Estimates for ideal, clean interfaces

* cubic InSb(111)A with a hexagonal ZrB₂(101̄1) overlayer: ML-predicted r2SCAN+rVV10 (remark: this method failed a lab check: work of separation) ideal work of separation (W_sep) 1.7 J m⁻²